Estimated by a model fitted to DFT

Formula & Symmetry & Case & Functional & Remark & Result \\
\hline
monoclinic HfO2 & - & first-neighbour pair formed by one Lu atom in place of a host Hf atom and N at an interstitial site & ML-HSE06 & shallow levels aren't counted & thermodynamic -1/-2 level above the valence band 2.87 eV \\
4H-SiC & - & nearest-neighbor pair of interstitial cobalt and substitutional cobalt on the silicon sublattice & estimated HSE06 & shallow levels aren't counted & ε(+1/0) above the valence band maximum 0.75 eV \\
beta-Ga2O3 & C2/m & extra Cr atom between lattice sites and Al substituting for Ga on neighbouring sites & surrogate HSE06 & - & complex binding energy with E_F at mid-gap 0 eV \\